Mo3Sn2Se8 (C2/m, monoclinic), antisite Mo on the Sn sublattice | ML-DD-RSH-CAM (remark: further charges may be stable) | E(+/0) - E_VBM: 0.38 eV